# Machine-learning estimates for possibly hypothetical materials (not calculations)

crystal, method, remark, valence band step from InAs₀.₆₂₅P₀.₃₇₅ to In₀.₀₆₂₅Al₀.₉₃₇₅P [eV]
"In₀.₀₆₂₅Al₀.₉₃₇₅P/InAs₀.₆₂₅P₀.₃₇₅ interface, coherently strained to (110)-oriented GaP", ML-HSE06+SOC, this method failed a lab check, -1.36